Estimates, from a fitted model

For each compound: ML-estimated Debye temperature [K]; ML-estimated thermal conductivity [W/(m K)]; ML-estimated modulus of rigidity [GPa]
GdPH2O5: 429 2.13 38
iridium carbide IrC3: 419 51 100
titanium aluminum silicide Ti5AlSi2: 556 10.3 90
indium nickel phosphide In2Ni8P: 342 20.5 65
chromium titanium telluride CrTiTe3: 223 1.33 25
Mg0.946Fe0.7868Co3.1472Zn8: 344 19.8 50
Nb-Zr compound Nb0.3Zr0.7: 182 12.7 20
CrSeBr: 213 3.70 17